Values estimated by a neural network for possibly hypothetical materials (not first-principles results).

Calculations on a (001)-oriented Ge<sub>5</sub>Te<sub>9</sub>P<sub>12</sub>S<sub>3</sub> surface [P-1, no. 2] with an ML model of the study of adsorption in HSE06+D4 (starting from r2SCAN's structures) yield an adsorption energy of CH3 by HSE06+D4 of 1.00 eV.
With ML-r2SCAN+rVV10, we obtain for glassy Ge<sub>0.38</sub>Se<sub>0.22</sub>P<sub>0.2</sub>Te<sub>0.2</sub> (remark: a learned potential made the glass) a density of 4.69 g/cm³.